Values estimated by a neural network (not first-principles results):

We ran ML-r2SCAN with HSE06 band edges on V₂B₃/Si(001), with In segregation (remark: this method failed a lab check) and found that its electron injection barrier is 0.54 eV.

We ran ML-r2SCAN with HSE06 band edges on PtCoO2 on Si(001) (remark: this method failed a lab check) and found that its electron injection barrier is 0.38 eV.

When NbIr on AlP(110) is calculated with ML-r2SCAN with HSE06 band edges (remark: this method failed a lab check), the electron injection barrier is 0.65 eV.

When VNi2Ga on ZnS(001) is calculated with ML-r2SCAN with HSE06 band edges (remark: this method failed a lab check), the electron injection barrier is 1.21 eV.

We ran ML-r2SCAN with HSE06 band edges on ScCu₂Ga/InGaP₂(001) (remark: this method failed a lab check) and found that its electron injection barrier is 0.54 eV.

We ran ML-r2SCAN with HSE06 band edges on HfNi₂Ga/Si(111) (remark: this method failed a lab check) and found that its electron injection barrier is 0.43 eV.

When CoAl/Si(111), with Ga segregation is calculated with ML-r2SCAN with HSE06 band edges (remark: this method failed a lab check), the electron injection barrier is 0.57 eV.

When Ti₂N/InGaP₂(110) is calculated with ML-r2SCAN with HSE06 band edges (remark: this method failed a lab check), the electron injection barrier is 0.79 eV.

When VB₂/β-Ga₂O₃(2̄01) is calculated with ML-r2SCAN with HSE06 band edges (remark: this method failed a lab check), the electron injection barrier is -0.08 eV.

We ran ML-r2SCAN with HSE06 band edges on Zr₆FeAl₂/ZnS(110) (remark: this method failed a lab check) and found that its electron injection barrier is 0.94 eV.

We ran ML-r2SCAN with HSE06 band edges on NiSi/Ge(111) (remark: this method failed a lab check) and found that its electron injection barrier is 0.62 eV.

When CaGe2 on AlN(0001) is calculated with ML-r2SCAN with HSE06 band edges (remark: this method failed a lab check), the electron injection barrier is 2.08 eV.

When LaPt₅/AlAs(001) is calculated with ML-r2SCAN with HSE06 band edges (remark: this method failed a lab check), the electron injection barrier is 0.92 eV.

We ran ML-r2SCAN with HSE06 band edges on TiSi₂/c-BN(001) (remark: this method failed a lab check) and found that its electron injection barrier is 3.08 eV.

We ran ML-r2SCAN with HSE06 band edges on Nb₃Ga/GaN(0001) (remark: this method failed a lab check) and found that its electron injection barrier is 0.68 eV.

When OsB2 on GaN(000-1) is calculated with ML-r2SCAN with HSE06 band edges (remark: this method failed a lab check), the electron injection barrier is 0.30 eV.